Machine-learning estimates, not calculations

ML-r2SCAN run on monoclinic HfO2, Sc_i(+3) finished: rate-limiting migration barrier = 2.31 eV
ML-estimated HSE06 run on ZnSe, Ge in interstitial configuration with charge +2, zinc-blende finished: migration barrier = 0.87 eV
ML-HSE06 run on fluorite CaF2, +1 state of diffusing Mo interstitials finished: hopping barrier for long-range diffusion = 1.84 eV
ML-predicted r2SCAN run on ZnS (space group F-43m), F migration by the interstitial mechanism, zinc-blende, charge +1 finished: migration enthalpy = 1.26 eV